Estimates for ideal, clean interfaces

1. P63/mmc lithium niobite (0001)/I4/mmm Sr4P2O(001) stack: ML-estimated r2SCAN+rVV10 work of separation 1.33 J/m2
2. Cmcm V2B3(010)/Im-3m tantalum(100) stack: ML-estimated r2SCAN+rVV10 work of separation 5.05 J/m2
3. F-43m gallium phosphide (110)/Fm-3m rubidium sulfide (111) stack: ML-estimated r2SCAN+rVV10 work of separation 0.3 J/m2
4. Fm-3m copper(111)/P-31m lithium hexafluorozirconate (10-11) stack: ML-estimated r2SCAN+rVV10 (remark: this method failed a lab check: work of separation) work of separation 0.23 J/m2